All values below are estimates from a machine-learned model of what the named method would give, not calculations or measurements. Some random noise has been added.

When Bi on a host lattice site at the junction of IrSn₂ (relaxed from COD 9009019) and Si(110) (remark: an idealized interface) is treated with ML-estimated r2SCAN, the segregation energy (best interface site versus semiconductor bulk, negative values favour pile-up) is -1.62 eV.
In the case of an extra Sc atom between lattice sites at the buried interface of ZrW₂ (relaxed from COD 1540828)-covered Si(111) (remark: an idealized interface), the segregation energy per dopant atom from ML-estimated r2SCAN is -1.39 eV.
The energy of segregation (dopant at the optimal interface site minus dopant in the semiconductor) for P on a host lattice site placed at the Cd-on-Si(110) interface (remark: an idealized interface), according to ML-estimated r2SCAN, is -0.8 eV.
Within ML-estimated r2SCAN, the solute segregation energy (energy with the dopant at its preferred interface site less that with it in the semiconductor) for a single Mn interstitial at the interface between a-Sc₂O₃ and Si₃Ge(001) (remark: an idealized interface; a learned potential made the glass) comes to -0.07 eV.
